amorphous Al63Mg34Ti3 oxynitride with 26% N / an ML model of a learned potential / density 2.9 g/cm³
amorphous Sr0.44Si0.42Ta0.14O1.126N0.336 / an ML model of a learned potential / density 4.4 g/cm³
amorphous Sb8Ga8Se45Te39 / an ML model of a learned potential / density 5.2 g/cm³
amorphous Si28Te63S9 / an ML model of a learned potential / density 4.1 g/cm³
amorphous As27Al15Se58 / an ML model of a learned potential / density 4.1 g/cm³
amorphous Sc21Ge7Se72 / an ML model of a learned potential / density 4.1 g/cm³
amorphous As18Ga29Se53 / an ML model of a learned potential / density 4.5 g/cm³
amorphous Si76Se24 / an ML model of a learned potential / density 3.5 g/cm³
amorphous As12Se88 / an ML model of a learned potential / density 4.1 g/cm³
amorphous Sr55Si26Ti19 oxynitride with 13% N / an ML model of a learned potential / density 4.0 g/cm³
amorphous Ge16Sb20Se64 / an ML model of a learned potential / density 4.6 g/cm³
amorphous Si13As4Te70Se13 / an ML model of a learned potential / density 5.0 g/cm³